Machine-learning estimates, not calculations

At the ML-estimated HSE06 level, the As_La–Ti_La complex in hexagonal lanthana shows a binding energy (positive if they attract) (As_La(0) + Ti_La(+1) → As_La–Ti_La(+1)) of 0.47 eV.
According to surrogate HSE06, the Al_B–K_B complex in c-boron nitride has a binding energy (positive if they attract) (between neutral defects) of 0.64 eV.
At the estimated HSE06 level, the Ag_Zr–Lu_Zr complex in m-zirconium dioxide shows a binding energy (positive if they attract) (Fermi level at mid-gap) of -0.42 eV.
At the surrogate HSE06 level, the Ga_Zn–Sr_Zn complex in ZnSe (zinc selenide) shows a binding energy (positive if they attract) (Fermi level at mid-gap) of 0.13 eV.
At the ML-predicted HSE06 level, the Cl_O–Ti_Zn complex in ZnO (zinc oxide) shows a binding energy (positive if they attract) (Cl_O(+1) + Ti_Zn(+2) → Cl_O–Ti_Zn(+3)) of -1.26 eV.
According to ML-HSE06, the As_Si–V_Si complex in beta-silicon nitride (remark: shallow levels aren't counted) has a transition level above valence band (-1/-2) of 2.69 eV.
According to ML-HSE06, K diffusing interstitially in rutile tin dioxide in P42/mnm (q = +1) has a migration barrier of 0.49 eV.
At the ML-estimated HSE06 level, the As_O–Li_Zr complex in HfZrO4 (HZO) in Pc (alloy with ordered site occupancy) shows a binding energy (positive if they attract) (Fermi level at mid-gap) of 1.62 eV.
According to surrogate HSE06, the Sb_Si–Zn_Si complex in Si (silicon) has a binding energy (positive if they attract) (Sb_Si(+1) + Zn_Si(-2) → Sb_Si–Zn_Si(-1)) of 1.2 eV.
According to surrogate HSE06, the Al_Zn–Cr_i complex in zinc-blende ZnS in F-43m has a binding energy (positive if they attract) (Al_Zn(+1) + Cr_i(+1) → Al_Zn–Cr_i(+2)) of -0.4 eV.
According to ML-estimated r2SCAN, Be diffusing interstitially in diamond-cubic carbon in Fd-3m (q = +2) has a migration barrier of 1.59 eV.
At the estimated HSE06 level, Zr on Sc's site next to interstitial Be in cubic Sc2O3 in Ia-3 (remark: shallow levels aren't counted) shows a transition level above valence band (0/-1) of 5.12 eV.
According to estimated HSE06, the Cl_P–Cl_i complex in InP (indium phosphide) has a binding energy (positive if they attract) (Cl_P(+2) + Cl_i(-1) → Cl_P–Cl_i(+1)) of 1.36 eV.
At the ML-predicted r2SCAN level, Y migration by the interstitial mechanism in SnO in P4/nmm (tetragonal, charge +3) shows a migration barrier of 0.98 eV.
At the ML-predicted HSE06 level, the Bi_Ge–V_Ge complex in Ge (germanium) shows a binding energy (positive if they attract) (Bi_Ge(+1) + v_Ge(-2) → Bi_Ge–v_Ge(-1)) of 1.48 eV.
At the ML-estimated HSE06 level, F on O's site next to Sc on Hf's site in HfSiO4 in I41/amd shows a binding energy (positive if they attract) (Fermi level at the conduction band's bottom) of -0.26 eV.